Source of all values: a machine-learned model estimating the named method's output, not calculations or measurements. Some random noise has been added.

The value we adopt for the estimated r2SCAN relaxed film-substrate work of separation of thallium(0001) in contact with ditungsten carbide (101) across an interface containing O at an areal density of 3.1 nm^-2 (remark: not checked against measurements) is 1.0 J/m2.
Method: estimated r2SCAN; property: relaxed separation work; structure: osmium(0001) on lead fluoride (110) with 1.3e15 atoms/cm² of N between them (remark: not checked against measurements); value: 0.03 J/m2.
This section concerns aluminum(001) deposited over F at 0.27 monolayer coverage on tantalum disilicide (11-21) (remark: this method has passed no lab check, and failed one on pairs that react), whose work of separation (relaxed, with the impurity staying on whichever surface gives the lower energy) in estimated r2SCAN+rVV10 is about 1.9 J/m2.
We report the estimated r2SCAN work of separation (relaxed separated slabs minus the joined interface, per unit area, with the impurity on its preferred side) for the tin(100)/lithium oxide (111) boundary decorated with S impurities at 1.4e15 cm⁻² (remark: not checked against measurements) as 0.39 J/m2.
